Estimates from a network trained on simulations (not calculations):

At the ML-r2SCAN+U level, Co2CrVO6 (space group P21/c) shows a log moment slope with log volume of 0.30.

According to ML-r2SCAN, Fe7Cu3MoRu (space group Cmme) has a log moment slope with log volume of 0.78.